Surrogate-model predictions

[ML-estimated r2SCAN+rVV10] rhombohedral NaNO₃(10-14) with an orthorhombic Si₂N₂O(110) overlayer: work of separation = 1.11 J m⁻²
[ML-estimated r2SCAN+rVV10] InSe(0001) [P6₃/mmc] with a hexagonal Cd(10-10) overlayer (remark: this method failed a lab check: work of separation): work of separation = 0.34 J m⁻²